Y2Si3O3N4 [P-42_1m], (102)-oriented surface
functional: an ML model of the study of adsorption in HSE06+D4 (starting from r2SCAN's structures)
O adsorption energy (HSE06+D4): 0.2 eV